Wherever a method is named below, the value is a machine-learned estimate of what it would give, not a calculation or measurement. Some random noise has been added.

The value we adopt for the surrogate HSE binding energy (positive if they attract) (between neutral defects) of Co on B's site next to interstitial O in BN (F-43m) is about 1.92 eV.
In the case of Nb(110) on MgTiO₃(101̄4) with 8.0 atoms of H per square nanometre where the two meet (remark: this method failed a lab check: a work of adhesion's change between two substrates), the impurity-modified work of separation from surrogate r2SCAN+rVV10 is 1.63 J/m2.
In surrogate r²SCAN, the bulk-to-interface segregation energy associated with a single Sb atom replacing Si at the Si(111) face beneath a layer of Ir₂Si (remark: an idealized interface) is -0.9 eV.
The segregation energy (minimum dopant energy over interface sites minus its energy within the semiconductor) obtained with surrogate r²SCAN for one H atom in an interstitial position in the interfacial region of W/Si(110) (remark: an idealized interface) is -1.4 eV.
Here the binding energy of the complex for neutral pair from neutral constituents (energy cost of separating the pair) for Ni on Ge's site next to interstitial Li in zinc-blende SiGe (F-43m, an ordered alloy) is given by surrogate HSE as 1.5 eV.
In the surrogate HSE description of Cl on O's site next to Pd on Sc's site in cubic Sc2O3 (Ia-3), the Eb (positive = bound) for neutral pair from neutral constituents is about 2.0 eV.
[surrogate r²SCAN] The segregation energy (best interface site versus semiconductor bulk, negative values favour pile-up) for substitutional Sn placed at the VGe₂-on-Si(001) interface (remark: an idealized interface) is about -0.32 eV.
At the surrogate HSE level, the binding energy for neutral pair from neutral constituents (energy released on pairing) for the (Coᵢ + Moᵢ) complex in Ge is 1.2 eV.
With exchange and correlation described by surrogate r²SCAN, the segregation energy (minimum dopant energy over interface sites minus its energy within the semiconductor) for the Nb_i defect at the junction of FeB₄ and SiGe(001) (remark: an idealized interface) is -3.19 eV.
For Be on Ge's site next to Re on Ge's site in diamond-cubic Ge (Fd-3m), the complex binding energy for neutral defects (> 0 is attractive) expected from surrogate HSE is 0.1 eV.
In surrogate r²SCAN, the solute segregation energy (energy with the dopant at its preferred interface site less that with it in the semiconductor) associated with the P-on-Si substitution at the buried interface of Mo₃Si-covered Si(111) (remark: an idealized interface) is -0.5 eV.
For the Cu(001)/V-terminated V₂AlC(0001) interface with an amount of C equivalent to 0.38 ML (remark: not checked against measurements), we find the surrogate r²SCAN relaxed separation work (lower of the values for leaving the impurity on the film or on the substrate) to be 3.7 J/m2.
With the surrogate HSE functional, the total cluster binding energy for the vacancy-dopant cluster Te2Si2V in germanium (remark: all defects neutral) works out to 4.9 eV.
What does surrogate r²SCAN give for the segregation energy (negative when the best interface site is more stable than a site inside the semiconductor) of an extra O atom between lattice sites at the buried interface of Mg₀.₈Al₀.₂O₁.₁-covered Si(001) (remark: an idealized interface; a learned potential made the glass)? -0.9 eV.
